Surrogate-model predictions for materials that may not exist (not simulated directly).

Y(0001) deposited on LiF(001) by ML-r2SCAN+rVV10 (remark: this method failed a lab check) -> interfacial work of separation 0.37 J m-2
Ta(110) on Pd2Si(11−21) (Fe2P structure) by ML-r2SCAN+rVV10 (remark: this method failed a lab check) -> interfacial work of separation 4.11 J m-2
Cd(0001) deposited on Si2N2O(110) by ML-r2SCAN+rVV10 (remark: this method failed a lab check) -> interfacial work of separation 1.01 J m-2
Au(001) deposited on ThO2(110) by ML-r2SCAN+rVV10 (remark: this method failed a lab check) -> interfacial work of separation 0.91 J m-2
NiAl(110) deposited on Nb-terminated NbB2(0001) by ML-r2SCAN+rVV10 (remark: this method failed a lab check) -> interfacial work of separation 4.38 J m-2
Pt(001) deposited on N-terminated tungsten carbide-structured TaN(0001) by ML-r2SCAN+rVV10 (remark: this method failed a lab check) -> interfacial work of separation 3.10 J m-2
K(110) deposited on NaTaO3(010) by ML-r2SCAN+rVV10 (remark: this method failed a lab check) -> interfacial work of separation 0.53 J m-2
Os(0001) on Ti2N(101) (anti-rutile structure) by ML-r2SCAN+rVV10 (remark: this method failed a lab check) -> interfacial work of separation 3.99 J m-2
Sn(100) deposited on CaO(001) by ML-r2SCAN+rVV10 (remark: this method failed a lab check) -> interfacial work of separation 0.59 J m-2
Os(0001) deposited on B-terminated MgB2(10−14) by ML-r2SCAN+rVV10 (remark: this method failed a lab check) -> interfacial work of separation 3.56 J m-2
Re(0001) on Sr-ended SrHfO3(101) (orthorhombic perovskite structure) by ML-r2SCAN+rVV10 (remark: this method failed a lab check) -> interfacial work of separation 1.07 J m-2
Cu3Au(111) on V-ended V3Si(001) (A15 structure) by ML-r2SCAN+rVV10 (remark: this method failed a lab check) -> interfacial work of separation 3.39 J m-2
CoAl(110) deposited on AlPO4(10−12) by ML-r2SCAN+rVV10 (remark: this method failed a lab check) -> interfacial work of separation 0.66 J m-2
NiAl(110) deposited on MgGa2O4(001) by ML-r2SCAN+rVV10 (remark: this method failed a lab check) -> interfacial work of separation 0.86 J m-2
Sn(100) deposited on Ti2N(110) by ML-r2SCAN+rVV10 (remark: this method failed a lab check) -> interfacial work of separation 2.71 J m-2
Pt3Sn(111) on Pd2Si(0001) (Fe2P structure) by ML-r2SCAN+rVV10 (remark: this method failed a lab check) -> interfacial work of separation 2.93 J m-2